Machine-learning estimates, not calculations

estimated r2SCAN+rVV10 gives a hexagonal Ti2GaN(0001)/cubic Al(111) junction an interface separation energy of 4.01 J/m^2.
estimated r2SCAN+rVV10 predicts that a hexagonal ZnO(10-10)/rhombohedral ZnPdF6(01-12) junction has an interface separation energy of 0.79 J/m^2.
estimated r2SCAN+rVV10 predicts that Pm-3m NiAl(110) on R-3m RbLaO2(10-14) (remark: this method failed a lab check: work of separation) has an interface separation energy of 1.03 J/m^2.
estimated r2SCAN+rVV10 gives Pm-3m VRh3(100) on P4/nmm TaMoN(001) an interface separation energy of 2.95 J/m^2.
estimated r2SCAN+rVV10 gives an orthorhombic ZrSi(010)/cubic K2Pt(111) junction (remark: this method failed a lab check: work of separation) an interface separation energy of 0.51 J/m^2.
estimated r2SCAN+rVV10 predicts that a hexagonal Nb3Te4(10-10)/tetragonal NbP(001) junction has an interface separation energy of 2.49 J/m^2.
estimated r2SCAN+rVV10 gives a cubic ErMg(111)/cubic Ni(111) junction an interface separation energy of 3.32 J/m^2.
estimated r2SCAN+rVV10 predicts that a cubic CaF2(110)/trigonal Ge2Sb2Te5(0001) junction has an interface separation energy of 0.27 J/m^2.
estimated r2SCAN+rVV10 predicts that Imm2 SrSi6N8(010) on Fm-3m LiF(100) has an interface separation energy of 0.75 J/m^2.
estimated r2SCAN+rVV10 gives an orthorhombic PtGe(011)/hexagonal Cr2AlC(0001) junction an interface separation energy of 3.24 J/m^2.
estimated r2SCAN+rVV10 predicts that a cubic LaH2(110)/monoclinic Ta2Te3(20-1) junction has an interface separation energy of 1.09 J/m^2.
estimated r2SCAN+rVV10 predicts that a tetragonal Pd4Se(100)/cubic Mo(110) junction has an interface separation energy of 4.58 J/m^2.
estimated r2SCAN+rVV10 gives a cubic LaMg3(110)/tetragonal TaRu(101) junction an interface separation energy of 2.89 J/m^2.
estimated r2SCAN+rVV10 gives a cubic HfMo2(100)/cubic SrTiO3(100) junction (remark: this method failed a lab check: work of separation) an interface separation energy of 3.14 J/m^2.
estimated r2SCAN+rVV10 predicts that a tetragonal Gd2BiO2(001)/tetragonal BaSrTi2O6(110) [perovskite (100)] junction (remark: this method failed a lab check: work of separation) has an interface separation energy of 3 J/m^2.
estimated r2SCAN+rVV10 gives a hexagonal LaZn5(10-10)/tetragonal Ta3B2(111) junction an interface separation energy of 3.87 J/m^2.
estimated r2SCAN+rVV10 predicts that a cubic FeRh(110)/trigonal SiO2(10-10) junction (remark: this method failed a lab check: work of separation) has an interface separation energy of 2.62 J/m^2.
estimated r2SCAN+rVV10 gives a cubic Pd(100)/cubic LaPt2(111) junction an interface separation energy of 3.95 J/m^2.
estimated r2SCAN+rVV10 predicts that an orthorhombic SrNbO3(101)/cubic LaPt2(100) junction has an interface separation energy of 2.55 J/m^2.
estimated r2SCAN+rVV10 gives I41md TaP(001) on P4/nmm TaMoN(001) an interface separation energy of 3.09 J/m^2.
estimated r2SCAN+rVV10 gives an In(101)/MoSi2(001) stack (remark: this method has passed no lab check, and failed one on pairs that react) a work of interfacial separation per unit area of 1.65 J/m^2.
estimated r2SCAN+rVV10 predicts that an orthorhombic ScGe(001)/cubic Na(100) junction has an interface separation energy of 0.85 J/m^2.
estimated r2SCAN+rVV10 gives a hexagonal MgB2(10-11)/orthorhombic TaB(111) junction an interface separation energy of 4 J/m^2.
estimated r2SCAN+rVV10 predicts that an orthorhombic Pd3S(001)/trigonal Ta2C(0001) junction has an interface separation energy of 4.13 J/m^2.
estimated r2SCAN+rVV10 gives a cubic Pt(100)/cubic C(110) junction (remark: this method failed a lab check: work of separation) an interface separation energy of 4.68 J/m^2.
estimated r2SCAN+rVV10 gives a tetragonal MnPt(101)/hexagonal NbAu2(10-10) junction an interface separation energy of 3.92 J/m^2.
estimated r2SCAN+rVV10 gives P63/mmc Pm(0001) on P-62m CaP(10-10) (remark: this method failed a lab check: work of separation) an interface separation energy of 1.83 J/m^2.
estimated r2SCAN+rVV10 predicts that a cubic LiF(100)/cubic Rb2TeCl6(100) junction has an interface separation energy of 0.14 J/m^2.
estimated r2SCAN+rVV10 gives a cubic Cu3Au(110)/SnSe(100) (Pnma) junction (remark: this method failed a lab check: work of separation) an interface separation energy of 1.22 J/m^2.
estimated r2SCAN+rVV10 predicts that an orthorhombic Cu2GeTe3(121)/hexagonal LaZn5(0001) junction has an interface separation energy of 1.64 J/m^2.
estimated r2SCAN+rVV10 predicts that a hexagonal NbSi2(0001)/cubic YH2(111) junction has an interface separation energy of 2.34 J/m^2.
estimated r2SCAN+rVV10 predicts that a tetragonal Ta2Se(001)/orthorhombic SrCaGe(100) junction (remark: this method failed a lab check: work of separation) has an interface separation energy of 0.74 J/m^2.